Estimated by a model fitted to DFT

[surrogate r2SCAN+rVV10] PdAs2(100)/TiRu(100) interface: work of separation = 3.5 J/m²
[surrogate r2SCAN+rVV10] P42/mnm FeGa3(111) on Cmcm DyCl3(010): work of separation = 0.6 J/m²
[surrogate r2SCAN+rVV10] BaS3(001)/AgCd2GaS4(100) interface: work of separation = 0.7 J/m²
[surrogate r2SCAN+rVV10] Cu2GeS3(010)/CaCd2Sb2(0001) interface: work of separation = 0.6 J/m²
[surrogate r2SCAN+rVV10] MgB2(10-11)/Y5Si3(10-10) interface: work of separation = 3 J/m²
[surrogate r2SCAN+rVV10] Ir(111) on Sr-ended SrZrO3(010) (orthorhombic perovskite structure) (remark: this method failed a lab check: a work of adhesion's change between two substrates): work of separation = 1.1 J/m²
[surrogate r2SCAN+rVV10] ZrO2-terminated BaZrO3(001)–Ca(001) interface (remark: this method failed a lab check: a work of adhesion's change between two substrates): work of separation = 1 J/m²
[surrogate r2SCAN+rVV10] VNi3(112)/NiSi(001) interface: work of separation = 4.1 J/m²
[surrogate r2SCAN+rVV10] Fm-3m SrTe(100) on R-3m Sr2NBr(0001): work of separation = 0.2 J/m²
[surrogate r2SCAN+rVV10] RuAl(110) on Ti2N(111) (anti-rutile structure) (remark: this method has passed no lab check, and failed one on pairs that react): work of separation = 3.7 J/m²
[surrogate r2SCAN+rVV10] HgIn(01-12)/BaO(100) interface (remark: this method failed a lab check: work of separation): work of separation = 0.8 J/m²
[surrogate r2SCAN+rVV10] HgIn(01-12)/SiO2(100) [I-42d] interface (remark: this method failed a lab check: work of separation): work of separation = 1.4 J/m²
[surrogate r2SCAN+rVV10] Zr5Al3C(10-10)/Rb2Se(110) interface (remark: this method failed a lab check: work of separation): work of separation = 1 J/m²
[surrogate r2SCAN+rVV10] cubic SrZrO3(100)/SrCl2(111) interface: work of separation = 0.6 J/m²
[surrogate r2SCAN+rVV10] TiTc(111)/tetragonal ZrO2(101) interface (remark: this method failed a lab check: work of separation): work of separation = 2.1 J/m²
[surrogate r2SCAN+rVV10] NbO(100)/LaZn5(10-10) interface: work of separation = 2.7 J/m²
[surrogate r2SCAN+rVV10] I4/mmm Pt2Si(100) on I4/mmm In(110): work of separation = 2.2 J/m²
[surrogate r2SCAN+rVV10] Nb5N6(0001)/tetragonal ZrO2(100) interface (remark: this method failed a lab check: work of separation): work of separation = 2.1 J/m²
[surrogate r2SCAN+rVV10] V(110)/ZnO2H2(001) interface (remark: this method failed a lab check: work of separation): work of separation = 2.6 J/m²
[surrogate r2SCAN+rVV10] CdGeAs2(110)/BeAl2O4(100) interface: work of separation = 1.4 J/m²
[surrogate r2SCAN+rVV10] Ta(111)/TmTl(111) interface: work of separation = 2.9 J/m²
[surrogate r2SCAN+rVV10] ScS(100)/V2AlC(0001) interface: work of separation = 2.6 J/m²
[surrogate r2SCAN+rVV10] In(101)/B6P(10-11) interface (remark: this method failed a lab check: work of separation): work of separation = 2.2 J/m²
[surrogate r2SCAN+rVV10] NdB6(111)/TaGe2(0001) interface: work of separation = 2.3 J/m²